These calculated values have been blurred a little, so none is exact

1. monoclinic HfO2 [P21/c], Ti on Hf's site next to a vacancy of O: approximate HSE06 E_bind (Ti_Hf^{-} + V_O^{0} ⇌ (Ti_Hf–V_O)^{-}, isolated defects minus complex) 0.58 eV
2. monoclinic zirconium oxide [P21/c], Sr dopant on a Zr site adjacent to an Al dopant on a Zr site: approximate HSE06 E_bind (E_F at midgap, isolated defects minus complex) 0.62 eV